Estimates, from a fitted model

# ML-estimated bulk modulus K [GPa]; ML-estimated Debye temperature [kelvin]; ML-estimated energy of formation [eV atom⁻¹]
As4CaTe2 (Pnma, #62) 35 210 -0.48
CaFe4Sn12 (Im-3, #204) 80 270 -0.12
Al0.66Y0.34N 160 640 -1.68
Mo3Sb5.86Te1.14 110 280 -0.16
Ta0.66W0.34 230 290 -0.06
MnSn 62 300 -0.09
KNbMoO6 57 340 -2.40
OCl 6.7 150 -0.15